Estimates for ideal, clean interfaces

RbO(011) [Immm]/KDyS$_2$(10-11) [R-3m] interface; surrogate r2SCAN+rVV10; work of separation: 0.47 J m⁻²
NiAl(110) [Pm-3m]/CuGaSe$_2$(101) [I-42d] interface; surrogate r2SCAN+rVV10 (remark: this method failed a lab check: work of separation); work of separation: 1.27 J m⁻²
FeB(110) [Pnma]/TaN(100) [Fm-3m] interface; surrogate r2SCAN+rVV10; work of separation: 2.51 J m⁻²
SrTa$_2$O$_6$(001) [Pnma]/YAlO$_3$(001) [Pnma] interface; surrogate r2SCAN+rVV10; work of separation: 1.73 J m⁻²
CaTi$_2$O$_4$(021) [Cmcm]/Ga(111) [Cmce] interface; surrogate r2SCAN+rVV10; work of separation: 2.33 J m⁻²
P63/mcm Hf5Al3N(10-10) on Pm-3m PrMg(110); surrogate r2SCAN+rVV10; work of separation: 2.3 J m⁻²
Nb$_{21}$S$_8$(110) [I4/m]/B$_{13}$C$_2$(01-12) [R-3m] interface; surrogate r2SCAN+rVV10; work of separation: 4.92 J m⁻²
Nb$_3$Al$_2$C(100) [P4$_1$32]/Sc$_3$InN(100) [Pm-3m] interface; surrogate r2SCAN+rVV10; work of separation: 3.43 J m⁻²
Ir(001) on ZrN(110) (rock salt structure); surrogate r2SCAN+rVV10 (remark: this method has passed no lab check, and failed one on pairs that react); work of separation: 4.78 J m⁻²
P-62m TaN(10-10) on Fm-3m Rb2Se(110); surrogate r2SCAN+rVV10 (remark: this method failed a lab check: work of separation); work of separation: 1.38 J m⁻²
HoHg(100) [Pm-3m]/Ti$_6$O(0001) [P-31c] interface; surrogate r2SCAN+rVV10; work of separation: 3.25 J m⁻²
LaCd(111) [Pm-3m]/Cu(111) [Fm-3m] interface; surrogate r2SCAN+rVV10; work of separation: 2.25 J m⁻²
Fm-3m LaSb(100) on P4/nmm Ba2OTe(001); surrogate r2SCAN+rVV10 (remark: this method failed a lab check: work of separation); work of separation: 0.33 J m⁻²
Pt(100) [Fm-3m]/MoO$_2$(100) [P2$_1$/c] interface; surrogate r2SCAN+rVV10; work of separation: 2.09 J m⁻²
Cu$_3$Au(100) [Pm-3m]/Pm(0001) [P6$_3$/mmc] interface; surrogate r2SCAN+rVV10; work of separation: 2.97 J m⁻²
TiAl(101) [P4/mmm]/Cs$_2$P$_3$(001) [Fmmm] interface; surrogate r2SCAN+rVV10 (remark: this method failed a lab check: work of separation); work of separation: 0.42 J m⁻²